Machine-learning estimates, not calculations

YGe(010) on top of AgCuS(001) was studied in estimated r2SCAN+rVV10 (remark: this method failed a lab check: work of separation), where its work of separation equals 2.1 J/m².
Within estimated r2SCAN+rVV10, R-3c GaF3(01-12) on Fm-3m K2Pt(110) is found to have a work of separation of 0.8 J/m².
TaGe2(10-10) on top of ScPd3(111) was studied in estimated r2SCAN+rVV10, where its work of separation equals 3.1 J/m².
P63/mmc Nb2GaC(10-10) on Im-3m Na(110) was studied in estimated r2SCAN+rVV10, where its work of separation equals 0.9 J/m².
Within estimated r2SCAN+rVV10, CdSnAs2(100) on top of cubic CuI(100) is found to have a work of separation of 0.6 J/m².
Within estimated r2SCAN+rVV10, P63/mmc Tc(10-11) on P21/m HfSe3(001) (remark: this method failed a lab check: work of separation) is found to have a work of separation of 2.1 J/m².
Within estimated r2SCAN+rVV10, VN(100) on top of Nb2GaC(10-10) is found to have a work of separation of 1.9 J/m².
t-HfO2(001) on top of K2PtS2(001) was studied in estimated r2SCAN+rVV10, where its work of separation equals 0.5 J/m².
ZrPtGe(001) on top of Ti2AlC(0001) was studied in estimated r2SCAN+rVV10, where its work of separation equals 4.3 J/m².
Within estimated r2SCAN+rVV10, HfSi(210) on top of TiGa3(112) is found to have a work of separation of 2.8 J/m².
Cu(001) on Zr-ended SrZrO3(101) (orthorhombic perovskite structure) was studied in estimated r2SCAN+rVV10 (remark: this method failed a lab check: a work of adhesion's change between two substrates), where its work of separation equals 1.3 J/m².
Within estimated r2SCAN+rVV10, Ti3AlC(110) on top of LaLuO3(100) (remark: this method failed a lab check: work of separation) is found to have a work of separation of 2.5 J/m².
Within estimated r2SCAN+rVV10, R-3c Al2O3(0001) on Pnma LaYO3(001) is found to have a work of separation of 2.1 J/m².
Ti4O5(101) on top of Ba2NF(0001) was studied in estimated r2SCAN+rVV10 (remark: this method failed a lab check: work of separation), where its work of separation equals 1.5 J/m².
Within estimated r2SCAN+rVV10, AuSn4(010) on top of Ti5Si4(001) is found to have a work of separation of 2.4 J/m².
Within estimated r2SCAN+rVV10, CoPt(001) on top of WC(10-10) is found to have a work of separation of 4.9 J/m².